Estimated by a model fitted to DFT

1. ScB₁₂ (110) [Fm-3m] on top of TaSb₂ (001) [C2/m]: ML-predicted r2SCAN+rVV10 ideal work of separation (W_sep) 3.6 J/m^2
2. PtIn₂ (111) [Fm-3m] on top of Ti₃AlN (111) [Pm-3m]: ML-predicted r2SCAN+rVV10 ideal work of separation (W_sep) 2.29 J/m^2